# Estimates from a network trained on simulations for known or invented materials (not simulated directly)

Formula  Theory  Remark  Estimated optical band gap Eg from the Tauc plot [eV]
amorphous Co51Al49 oxynitride with 36% N  ML-r2SCAN with HSE06's shift  a learned potential made the glass; this method failed a lab check  3.4
amorphous MgO  ML-r2SCAN with HSE06's shift  a learned potential made the glass; this method failed a lab check  4.2
amorphous W0.39Y0.22Na0.2Ba0.19O1.79  ML-r2SCAN with HSE06's shift  a learned potential made the glass; this method failed a lab check  4.6
amorphous Sb4Se17Te79  ML-r2SCAN with HSE06's shift  a learned potential made the glass; this method failed a lab check  0.5
amorphous Fe54Si46 oxynitride with 39% N  ML-r2SCAN with HSE06's shift  a learned potential made the glass; this method failed a lab check  3.7
amorphous Si0.71B0.29O1.855  ML-r2SCAN with HSE06's shift  a learned potential made the glass; this method failed a lab check  8.2
amorphous Si84Mo16 oxide  ML-r2SCAN with HSE06's shift  a learned potential made the glass; this method failed a lab check  4.7
amorphous SiAlOxNy (Si:Al = 76:24, O:N = 90:10)  ML-r2SCAN with HSE06's shift  a learned potential made the glass; this method failed a lab check  6.3
amorphous Hf46Se45S9  ML-r2SCAN with HSE06's shift  a learned potential made the glass; this method failed a lab check  2.6
amorphous Al0.69Ba0.16Ga0.15O1.42  ML-r2SCAN with HSE06's shift  a learned potential made the glass; this method failed a lab check  5.0
amorphous Si0.64Mg0.23Y0.13O1.705  ML-r2SCAN with HSE06's shift  a learned potential made the glass; this method failed a lab check  6.5
amorphous SiYBOxNy (Si:Y:B = 58:33:9, O:N = 82:18)  ML-r2SCAN with HSE06's shift  a learned potential made the glass; this method failed a lab check  5.3
amorphous Al25Ag16S59  ML-r2SCAN with HSE06's shift  a learned potential made the glass; this method failed a lab check  2.8
amorphous Ge14Sb22Se8Te56  ML-r2SCAN with HSE06's shift  a learned potential made the glass; this method failed a lab check  0.6
amorphous Si61Ba22Ti17 oxide  ML-r2SCAN with HSE06's shift  a learned potential made the glass; this method failed a lab check  4.6
amorphous As20P29Se30Ti21  ML-r2SCAN with HSE06's shift  a learned potential made the glass; this method failed a lab check  1.4
amorphous Mg0.79In0.21O1.105  ML-r2SCAN with HSE06's shift  a learned potential made the glass; this method failed a lab check  3.2
amorphous Ge39Si31Te30  ML-r2SCAN with HSE06's shift  a learned potential made the glass; this method failed a lab check  0.6
amorphous Ca0.67Ge0.27Al0.04La0.02O1.3  ML-r2SCAN with HSE06's shift  a learned potential made the glass; this method failed a lab check  4.7
amorphous HfAlScOxNy (Hf:Al:Sc = 51:36:13, O:N = 94:6)  ML-r2SCAN with HSE06's shift  a learned potential made the glass; this method failed a lab check  4.8
amorphous Co92Al8 oxynitride with 93% N  ML-r2SCAN with HSE06's shift  a learned potential made the glass; this method failed a lab check  2.6
amorphous AlMgOxNy (Al:Mg = 67:33, O:N = 51:49)  ML-r2SCAN with HSE06's shift  a learned potential made the glass; this method failed a lab check  3.7
amorphous Si64Zr36 oxide  ML-r2SCAN with HSE06's shift  a learned potential made the glass; this method failed a lab check  5.8
amorphous As31Se19Si46Te4  ML-r2SCAN with HSE06's shift  a learned potential made the glass; this method failed a lab check  1.4
amorphous As4La24Se41Sn31  ML-r2SCAN with HSE06's shift  a learned potential made the glass; this method failed a lab check  1.3
amorphous Nb0.91Zr0.09O2.455  ML-r2SCAN with HSE06's shift  a learned potential made the glass; this method failed a lab check  4.2
amorphous Zr0.49Al0.43Ge0.08O1.785  ML-r2SCAN with HSE06's shift  a learned potential made the glass; this method failed a lab check  5.3
amorphous Si63Na19B18 oxide  ML-r2SCAN with HSE06's shift  a learned potential made the glass; this method failed a lab check  6.8
amorphous SiZrOxNy (Si:Zr = 82:18, O:N = 34:66)  ML-r2SCAN with HSE06's shift  a learned potential made the glass; this method failed a lab check  3.6
amorphous Ge5P10Se85  ML-r2SCAN with HSE06's shift  a learned potential made the glass; this method failed a lab check  1.5
amorphous Zr0.7Pb0.23Si0.07O1.77  ML-r2SCAN with HSE06's shift  a learned potential made the glass; this method failed a lab check  4.0
amorphous Ga5Ge25Sb14Se56  ML-r2SCAN with HSE06's shift  a learned potential made the glass; this method failed a lab check  1.3